ML estimates for possibly hypothetical materials:

| formula | symmetry | case | method | energy to exchange two nearby atoms [eV] |
|---|---|---|---|---|
| CoY3 | Pnma | Co_Y + Y_Co antisite pair, charge: 0 | ML-r2SCAN | 3.4 |
| FeYSi | Pnma | Fe_Si + Si_Fe antisite pair, charge: 0 | ML-r2SCAN | 2.0 |
| AlTe | C2/m | Al and Te on each other's sites, charge: 0 | ML-r2SCAN+rVV10 | 3.2 |
| monoclinic AuScTe3 | P2/m | paired Te-on-Au and Au-on-Te antisites, charge: 0 | ML-r2SCAN | 1.6 |
| InCu2Mg | Fm-3m | In_Mg + Mg_In antisite pair, charge: 0 | ML-r2SCAN | 0.5 |
| Zn2RhMg | P4/mmm | Zn_Rh + Rh_Zn antisite pair, charge: 0 | ML-r2SCAN | 1.0 |
| Li2V2SeS3 | P3m1 | Li and V on each other's sites, charge: 0 | ML-r2SCAN | 1.2 |
| TaAc3O7 | Cmcm | Ac_Ta + Ta_Ac antisite pair, charge: 0 | ML-r2SCAN | 2.8 |
| CoZr3B7 | Cmcm | Zr_B + B_Zr antisite pair, charge: 0 | ML-r2SCAN | 6.6 |
| Pd4(CO3)I6·H2O | P21/m | I_O + O_I antisite pair, charge: 0 | ML-r2SCAN+rVV10 | 3.7 |
| In4Al | P4/nbm | Al and In on each other's sites, charge: 0 | ML-r2SCAN | 0.2 |
| RbTi3V5Se9 | P-3m1 | Se and V on each other's sites, charge: 0 | ML-r2SCAN | 4.7 |
| lanthanum nickel carbide (LaNiC2) | Cc | Ni_La + La_Ni antisite pair, charge: 0 | ML-r2SCAN | 6.9 |
| Sr4Hg3Sb | I4/mmm | Sr and Sb on each other's sites, charge: 0 | ML-r2SCAN | 3.3 |
| YTmSm2P4 | P2/m | Tm_Y + Y_Tm antisite pair, charge: 0 | ML-r2SCAN | 0.0 |
| Ga2Pd8P | C2/m | Pd_P + P_Pd antisite pair, charge: 0 | ML-r2SCAN | 1.9 |
| YNi2 | Imma | Ni and Y on each other's sites, charge: 0 | ML-r2SCAN | 3.1 |
| CuMn | P63/mmc | Cu_Mn + Mn_Cu antisite pair, charge: 0 | ML-r2SCAN | 0.1 |
| Ge2CN4 | P-3m1 | C_N + N_C antisite pair, charge: 0 | ML-r2SCAN | 2.7 |
| InAu4Mg3 | P4/mmm | Mg_In + In_Mg antisite pair, charge: 0 | ML-r2SCAN | 0.0 |
| CsGeTe2 | P21/c | Cs_Te + Te_Cs antisite pair, charge: 0 | ML-r2SCAN+rVV10 | 2.3 |
| ordered LaAs0.25P0.75 | Amm2 | As_La + La_As antisite pair, charge: 0 | ML-r2SCAN+rVV10 | 6.7 |
| Ca15Si2GeSe3 | C2/m | Si_Ca + Ca_Si antisite pair, charge: 0 | ML-r2SCAN | 2.7 |
| Pb2K5F13 | C2/m | Pb_K + K_Pb antisite pair, charge: 0 | ML-r2SCAN | 1.7 |
| YSi5B9N15 | P63/m | Si_B + B_Si antisite pair, charge: 0 | ML-r2SCAN | 1.8 |
| Cu3Pt | Pm-3m | Pt and Cu on each other's sites, charge: 0 | ML-r2SCAN | 0.7 |
| Ir2ScB2 | Fddd | B_Ir + Ir_B antisite pair, charge: 0 | ML-r2SCAN | 2.3 |
| NiMgBN | P4/nmm | Mg_N + N_Mg antisite pair, charge: 0 | ML-r2SCAN | 8.0 |
| Na8TaNb7O24 | R3 | Nb and Ta on each other's sites, charge: 0 | ML-r2SCAN | -0.1 |
| Mg4PoSe3 | C2/m | Po and Mg on each other's sites, charge: 0 | ML-r2SCAN+rVV10 | 5.2 |
| Nd6TeO12 | R-3 | Nd_Te + Te_Nd antisite pair, charge: 0 | ML-r2SCAN | 3.0 |
| FeCu2S3 | Pnma | Fe_Cu + Cu_Fe antisite pair, charge: 0 | ML-r2SCAN | 0.5 |